Provenance: each value below was estimated by a machine-learned model emulating the named method, and none was calculated or measured. Some random noise has been added.

The ML-HSE06 hybrid DFT prediction for the binding energy of the complex for neutral defects (energy released on pairing) of ruthenium replacing zinc neighboring carbon replacing zinc in wurtzite OZn is 0.60 eV.
For the association energy for neutral defects (positive means attraction) for Ni on Ga's site next to interstitial Cu in zinc-blende GaSb (F-43m), the ML-HSE06 hybrid DFT value is 0.78 eV.
As for the (B$_\text{Sr}$ + Cd$_\text{Ti}$) complex in antiferrodistortive strontium titanium trioxide, the binding energy (positive if they attract) (between neutral defects) with ML-HSE06 hybrid DFT comes out at 3.5 eV.
ML-HSE06 hybrid DFT binding energy for monolayer MoS2 containing the bromine-on-S substitution and one ruthenium atom adsorbed on the sheet as nearest neighbours (remark: all defects neutral): about 1.7 eV.
The value we adopt for the ML-HSE06 hybrid DFT pairing energy (positive = bound) for neutral pair from neutral constituents of a S atom occupying an O lattice site adjacent to vanadium at an interstitial site in anatase titanium(IV) oxide (I41/amd) is about 0.41 eV.
Property: binding energy of the complex for neutral defects (> 0 is attractive); system: the zinc–hydrogen complex (Zn$_\text{Mo}$–H$_\text{S}$) in molybdenite (MoS$_{2}$) (P6$_{3}$/mmc); ML-HSE06 hybrid DFT value: about 1.1 eV.
The complex binding energy (positive if bound) for neutral defects that ML-HSE06 hybrid DFT assigns to a defect pair of a Ba atom occupying an Al lattice site and an Ag atom occupying an Al lattice site in wurtzite aluminum nitride (P6$_{3}$mc, no. 186) is about 0.49 eV.
The predicted E_b (positive if bound) for neutral pair from neutral constituents for the B interstitial adjacent to the Li interstitial in zinc(II) selenide (ZnSe), using ML-HSE06 hybrid DFT, is about 1.4 eV.
Property: pairing energy for neutral pair from neutral constituents (positive = bound); system: a vacancy–P defect pair (Va_Ge–P_Ge) in α-quartz germanium dioxide; ML-HSE06 hybrid DFT value: about 5.0 eV.
The ML-HSE06 hybrid DFT number for the binding energy (positive means attraction) for neutral pair from neutral constituents of interstitial Ta next to interstitial Ti in 2H-MoS2 (P63/mmc) is about 0.82 eV.
Going by ML-HSE06 hybrid DFT, the pair binding energy (> 0 is attractive) for neutral pair from neutral constituents for a vacancy of Sb next to Ni on Ga's site in zinc-blende GaSb (F-43m) should be 0.8 eV.
The table lists the ML-HSE06 hybrid DFT binding energy Eb for neutral pair from neutral constituents (energy cost of separating the pair) for O-site C next to O-site Te in α-quartz GeO2 as 1.5 eV.
Result for a defect pair of Cu-site C and Cu-site vanadium in cuprite (dicopper oxide), ML-HSE06 hybrid DFT level, binding energy (positive if they attract) (between neutral defects): 2.1 eV.
